# Approximate values from a learned model (not simulated directly)

We ran ML-r²SCAN+rVV10 with HSE06 band edges on hexagonal WN (10$\bar{1}$0)/orthorhombic Sr$_2$Ta$_2$O$_7$ (010) (remark: this method failed a lab check) and found that its Schottky barrier to the conduction band is 0.38 eV.
When orthorhombic TiSi (110)/rock-salt KF (100) is calculated with ML-r²SCAN+rVV10 with HSE06 band edges (remark: this method failed a lab check), the Schottky barrier to the conduction band is 1.60 eV.
We ran ML-r²SCAN+rVV10 with HSE06 band edges on rhombohedral SrSn$_2$As$_2$ (0001)/rhombohedral La$_4$Ti$_3$O$_{12}$ (01$\bar{1}$2), lattice match 2 (remark: this method failed a lab check) and found that its Schottky barrier to the conduction band is 1.54 eV.
We ran ML-r²SCAN+rVV10 with HSE06 band edges on orthorhombic V$_3$B$_4$ (001)/cubic SrO (100), lattice match 2 (remark: this method failed a lab check) and found that its Schottky barrier to the conduction band is 0.48 eV.
When hexagonal La (0001)/cubic ZrO$_2$ (111) is calculated with ML-r²SCAN+rVV10 with HSE06 band edges (remark: this method failed a lab check), the Schottky barrier to the conduction band is 0.58 eV.
When Fd-3m ZrW2(111) on I-42d CuInTe2(110) is calculated with ML-r²SCAN+rVV10 with HSE06 band edges (remark: this method failed a lab check), the Schottky barrier to the conduction band is 0.24 eV.
We ran ML-r²SCAN+rVV10 with HSE06 band edges on Pm-3m RuAl(110) on P2/c InNbO4(010) (remark: this method failed a lab check) and found that its Schottky barrier to the conduction band is 1.16 eV.
When orthorhombic Co$_2$Si (001)/monoclinic AlNbO$_4$ (001) is calculated with ML-r²SCAN+rVV10 with HSE06 band edges (remark: this method failed a lab check), the Schottky barrier to the conduction band is 0.88 eV.
We ran ML-r²SCAN+rVV10 with HSE06 band edges on cubic FeCo (110)/orthorhombic RuP$_2$ (101) (remark: this method failed a lab check) and found that its Schottky barrier to the conduction band is 0.45 eV.
When orthorhombic ScGe (010)/orthorhombic Sb$_2$Se$_3$ (100) is calculated with ML-r²SCAN+rVV10 with HSE06 band edges (remark: this method failed a lab check), the Schottky barrier to the conduction band is 0.24 eV.
When body-centered tetragonal In (101)/orthorhombic ScAlO$_3$ (110), lattice match 3 is calculated with ML-r²SCAN+rVV10 with HSE06 band edges (remark: this method failed a lab check), the Schottky barrier to the conduction band is 2.45 eV.
We ran ML-r²SCAN+rVV10 with HSE06 band edges on orthorhombic ScGe (111)/tetragonal Ba$_2$ZnN$_2$ (110) (remark: this method failed a lab check) and found that its Schottky barrier to the conduction band is -0.07 eV.